Machine-learning estimates, not calculations

ML-predicted HSE06 predicts that Ge on Zr's site next to Si on Zr's site in monoclinic ZrO2 (remark: shallow levels aren't counted) has a +1/0 thermodynamic level (from VBM) of 0.81 eV. ML-HSE06 gives lutetium substituting for hafnium paired with interstitial carbon in polar orthorhombic HfO2 (remark: shallow levels aren't counted) a transition level for 0/-1 relative to the VBM of 3.34 eV. estimated HSE06 predicts that Ba on the Al sublattice paired with the Be_i defect at nearest-neighbour distance in zinc-blende AlAs (remark: shallow levels aren't counted) has a +1/-1 ionization level above the VBM of 1.69 eV. ML-HSE06 predicts that the 1NN complex of an interstitial Li atom with interstitial Li in zinc-blende GaAs [F-43m] (remark: shallow levels aren't counted) has a transition level above valence band (+2/0) of 1.26 eV. ML-predicted HSE06 gives a vacancy of O next to interstitial Na in alpha-Al2O3 [R-3c] (remark: shallow levels aren't counted) a +3/+1 level, VBM-referenced of 3.04 eV. ML-predicted HSE06 gives the first-neighbour pair formed by one Be atom in place of a host Si atom and Fe substituting for Si in low quartz (SiO2) (remark: shallow levels aren't counted) a thermodynamic charge transition level (+1/0) from the valence band of 0.71 eV. ML-HSE06 gives the 1NN complex of a single Si atom replacing P with the N interstitial in zinc-blende InP (remark: shallow levels aren't counted) a transition level above valence band (0/-1) of 1.12 eV. ML-predicted HSE06 gives one I atom in place of a host O atom as a nearest neighbour of one Si atom in place of a host La atom in A-type La2O3 (remark: shallow levels aren't counted) a ε(+2/0) referenced to the valence band edge of 4.46 eV. estimated HSE06 gives a C interstitial beside substitutional S on the N sublattice in w-AlN (remark: shallow levels aren't counted) a ε(+1/0) above the valence band maximum of 2.86 eV. ML-predicted HSE06 gives a nearest-neighbor pair of B in place of one Si atom and As at an O site in hafnon (HfSiO4) (remark: shallow levels aren't counted) an energy of the -1/-2 transition above the valence band top of 4.08 eV. surrogate HSE06 predicts that La at a site normally held by Ga as a nearest neighbour of interstitial Ga in hexagonal GaN (remark: shallow levels aren't counted) has a transition level for +1/-1 relative to the VBM of 3.17 eV. ML-predicted HSE06 predicts that one Zn atom in place of a host Hf atom in the first coordination shell of Si occupying one Zr site in HfZrO4 [Pc] (an ordered alloy) (remark: shallow levels aren't counted) has an energy of the +1/0 transition above the valence band top of 0.95 eV.